Values estimated by a neural network for possibly hypothetical materials (not calculations)

ML-r2SCAN run on hexagonal La₂RhPdW₂ (space group P6̄m2, no. 187) finished: shear modulus = 31.9 GPa